Predictions of a model fitted to DFT (not simulated directly):

With ML-r2SCAN with hybrid band edges, we obtain for a 1L-MoTe2 channel with a Ti0.6Zr0.4O2 dielectric (remark: a learned potential made the glass; this method failed a lab check) a conduction-band offset ΔE_c (Ti0.6Zr0.4O2 relative to MoTe2) of 0.28 eV.
Calculations on the (110) surface of ZrSn2Se4 (Pbam) with ML-r2SCAN+rVV10 yield an IP of 4.93 eV.
With ML-r2SCAN+D4, we obtain for trigonal La3N2Si12(0001) surface (No. 164) an electron work function of 3.96 eV.
With ML-HSE06 + SOC, we obtain for the InAlSb (6.25% In)/Al0.9375Ga0.0625P0.25Sb0.75 heterojunction, coherently strained to (001)-oriented In0.875Ga0.125As (remark: this method failed a lab check) a band offset CBM(Al0.9375Ga0.0625P0.25Sb0.75) − CBM(In0.0625Al0.9375Sb) of -0.19 eV.
Calculations on the PbZr0.75Ti0.25O3/AgTaO3 heterojunction, coherently strained to (001)-oriented KTa0.5Nb0.5O3 with an ML model of a dielectric-dependent hybrid + SOC (remark: this method failed a lab check) yield a band offset VBM(PbZr0.75Ti0.25O3) − VBM(AgTaO3) of 0.37 eV.
With ML-r²SCAN, we obtain for Cs2Cu2Te7S (P21) a r2SCAN-calculated ε_inf of 10.2.
Calculations on Ta(110) on Na2O(111) (antifluorite structure) with ML-r2SCAN+rVV10 with HSE06 band edges yield a barrier height Φ_Bn of 2.33 eV.
Calculations on interstitial Ni in Si2ON2 (Cmc21) with an ML model of the study of a defect (r2SCAN, against HSE06's band edges) (remark: further charges may be stable) yield a defect formation energy at mid-gap under the most favorable growth conditions of 3.36 eV.
With ML-r²SCAN, we obtain for cubic Pt6Ru3Ti7N3 (No. 221) a formation energy per atom of -1.08 eV per atom.
With ML-r2SCAN+rVV10, we obtain for monoclinic CdSr2O2Cl2 (No. 12) (at 300 kelvin) a k_L (no isotope scattering) of 2.66 W/m-K.
Calculations on Mg4Pd3Cu (R-3m) with ML-r²SCAN yield a bulk modulus K of 97 GPa.
With ML-r2SCAN+U and HSE06, we obtain for cubic K2PbNiN6O12 (No. 202) a static dielectric constant of 8.7.
With ML-r2SCAN+rVV10, we obtain for amorphous Ti/Zr-doped SiO2 (12 cation % Ti and 3 cation % Zr) (remark: a learned potential made the glass) a ΔE_f of -3.02 eV per atom.
With ML-r²SCAN, we obtain for orthorhombic V2CaO6(1 1 1) surface (No. 21) a surface energy per unit area of 0.55 J/m^2.
Calculations on cubic Al7In24SbP32 (No. 215) with ML-r²SCAN yield a κ_L (avg., isotopically pure, 300 K, r2SCAN-BTE) of 13.2 W/m-K.
Calculations on orthorhombic ZnW (No. 65) with ML-r²SCAN yield a bulk modulus K of 199 GPa.